Estimates from a network trained on simulations for real and hypothetical materials (not first-principles results):

We ran ML-r2SCAN on CdBeS2 (space group Pna21) and found that its electron mass (along c) is 0.30 m_e.

We ran ML-r²SCAN+U on Mn3Ti2Ba4O14 (space group C2221) and found that its electron mass (along c) is 12.5 m_e.

When GeTi3Sb2(PO4)6 (space group R3) is calculated with ML-r²SCAN+U, the electron mass (along c) is 25.2 m_e.

We ran ML-r²SCAN+rVV10 on Ca2GeSe4 (space group I-42m) and found that its electron mass (along c) is 0.70 m_e.